Estimates, from a fitted model

In Mg0.97Mn0.03H2O2 the ML-estimated elastic constant C12 is 35 GPa at room temperature.